Surrogate-model predictions for materials that may not exist (not simulated directly).

ML-r2SCAN+rVV10 predicts that Ca$_{4}$SnAs$_{4}$ (calcium tin arsenide) in P2$_{1}$ (temperature: 300) has a κ$_{L}$ (avg., isotopically pure, 300 K, r2SCAN-BTE) of 1.3 W m⁻¹ K⁻¹.
ML-r2SCAN meta-GGA predicts that Ba$_{3}$V$_{3}$IrO$_{12}$ (barium vanadium iridium oxide) in R$\bar{3}$ (at 300 K) has a monoisotopic lattice thermal conductivity of 2.0 W m⁻¹ K⁻¹.
ML-r2SCAN meta-GGA gives BaCrF$_{5}$ (barium chromium fluoride) in P2$_{1}$2$_{1}$2$_{1}$ (at 300 K) a monoisotopic lattice thermal conductivity of 1.3 W m⁻¹ K⁻¹.
ML-r2SCAN meta-GGA predicts that TaCsB$_{2}$O$_{6}$ in Pmn2$_{1}$ (at 300 K) has a monoisotopic lattice thermal conductivity of 1.9 W m⁻¹ K⁻¹.
ML-r2SCAN meta-GGA gives NaSiB3 in R-3m a κ$_{L}$ (avg., isotopically pure, 300 K, r2SCAN-BTE) of 23 W m⁻¹ K⁻¹.
ML-r2SCAN meta-GGA predicts that Tb$_{2}$C$_{3}$N$_{6}$ in C2/m (at 300 K) has a monoisotopic lattice thermal conductivity of 9 W m⁻¹ K⁻¹.
ML-r2SCAN+rVV10 predicts that Pb2In2Te5 in P-3m1 (at 300 K) has a monoisotopic lattice thermal conductivity of 1.0 W m⁻¹ K⁻¹.
ML-r2SCAN+rVV10 predicts that SrHfSnS5 in P212121 has a κ$_{L}$ (avg., isotopically pure, 300 K, r2SCAN-BTE) of 1.2 W m⁻¹ K⁻¹.
ML-r2SCAN meta-GGA predicts that Cs3NiBiVSe3 in P21/c (temperature: 300) has a κ$_{L}$ (avg., isotopically pure, 300 K, r2SCAN-BTE) of 0.3 W m⁻¹ K⁻¹.
ML-r2SCAN meta-GGA gives CuAuSe$_{4}$ (copper gold selenide) in P2$_{1}$/m (at 300 K) a monoisotopic lattice thermal conductivity of 4 W m⁻¹ K⁻¹.
ML-r2SCAN meta-GGA predicts that Si9O3N10 in R-3m (temperature: 300) has a κ$_{L}$ (avg., isotopically pure, 300 K, r2SCAN-BTE) of 98 W m⁻¹ K⁻¹.
ML-r2SCAN+U gives ZnNiMnO4 in P4122 (at 300 K) a monoisotopic lattice thermal conductivity of 22 W m⁻¹ K⁻¹.